Estimates for ideal, clean interfaces

Within surrogate r2SCAN+rVV10, A15 Nb₃Au(110)/cubic TaC(100) is found to have an ideal work of separation of 3.37 J m⁻².
cubic TbHg(111)/NaCl-type NaI(100) was studied in surrogate r2SCAN+rVV10 (remark: this method failed a lab check: work of separation), where its ideal work of separation equals 0.52 J m⁻².
Ce(001) on V-terminated V₃Si(111) was studied in surrogate r2SCAN+rVV10 (remark: this method has passed no lab check, and failed one on pairs that react), where its ideal work of separation equals 3.21 J m⁻².
Within surrogate r2SCAN+rVV10, Im-3m Fe(111) on I41md NbAs(001) is found to have an ideal work of separation of 4.86 J m⁻².
monoclinic MoO₂(101̄)/SnSe(010) [Cmcm] was studied in surrogate r2SCAN+rVV10 (remark: this method failed a lab check: work of separation), where its ideal work of separation equals 0.42 J m⁻².
Within surrogate r2SCAN+rVV10, tetragonal CuInSe₂(110)/monoclinic Gd₃BiO₃(100) is found to have an ideal work of separation of 1.01 J m⁻².
Ba(110) on Nb₂O₅(110) was studied in surrogate r2SCAN+rVV10 (remark: this method failed a lab check: a work of adhesion's change between two substrates), where its ideal work of separation equals 2.16 J m⁻².
Within surrogate r2SCAN+rVV10, defect chalcopyrite ZnIn₂Te₄(001)/tetragonal MgSiAs₂(101) is found to have an ideal work of separation of 1.04 J m⁻².
Within surrogate r2SCAN+rVV10, cubic Ca(111)/D03 LaMg₃(111) is found to have an ideal work of separation of 1.29 J m⁻².
hexagonal SrPd₅(0001)/orthorhombic SrSn(001) was studied in surrogate r2SCAN+rVV10, where its ideal work of separation equals 2.66 J m⁻².
cubic BaO(100)/orthorhombic ThS₂(100) was studied in surrogate r2SCAN+rVV10, where its ideal work of separation equals 0.42 J m⁻².
hexagonal TaB₂(0001)/cubic TiN(100) was studied in surrogate r2SCAN+rVV10, where its ideal work of separation equals 2.89 J m⁻².
Ce(001) on Ta₂O₅(100) was studied in surrogate r2SCAN+rVV10 (remark: this method failed a lab check: a work of adhesion's change between two substrates), where its ideal work of separation equals 1.86 J m⁻².
tetragonal TiAl(110)/hexagonal Ti₂InN(101̄0) was studied in surrogate r2SCAN+rVV10, where its ideal work of separation equals 1.88 J m⁻².
tetragonal ZrSiSe(001)/tetragonal MnAl(001) was studied in surrogate r2SCAN+rVV10, where its ideal work of separation equals 1.3 J m⁻².
tetragonal TaRu(110)/AlB2-type YbSi₂(101̄1) was studied in surrogate r2SCAN+rVV10, where its ideal work of separation equals 3.31 J m⁻².
Pm-3m FeNi3(111) on P6422 TaSi2(0001) was studied in surrogate r2SCAN+rVV10, where its ideal work of separation equals 4.61 J m⁻².
Within surrogate r2SCAN+rVV10, cubic Ir(110)/tetragonal FePt(101) is found to have an ideal work of separation of 4.12 J m⁻².
Within surrogate r2SCAN+rVV10, tetragonal NbTe₄(110)/cubic AuZn(110) is found to have an ideal work of separation of 0.78 J m⁻².
Within surrogate r2SCAN+rVV10, Pnma GeSe(100) on Pnma InSbS3(001) is found to have an ideal work of separation of 0.29 J m⁻².
orthorhombic V₃B₄(110)/tetragonal PrSF(001) was studied in surrogate r2SCAN+rVV10 (remark: this method failed a lab check: work of separation), where its ideal work of separation equals 1.54 J m⁻².
bct In(001)/orthorhombic InS(100) was studied in surrogate r2SCAN+rVV10 (remark: this method failed a lab check: work of separation), where its ideal work of separation equals 0.34 J m⁻².
orthorhombic Zr₃AlN(010)/GdFeO3-type SrRuO₃(100) was studied in surrogate r2SCAN+rVV10, where its ideal work of separation equals 3.91 J m⁻².
tetragonal CoGa₃(111)/rhombohedral Sb₂Te₃(0001) was studied in surrogate r2SCAN+rVV10 (remark: this method failed a lab check: work of separation), where its ideal work of separation equals 0.72 J m⁻².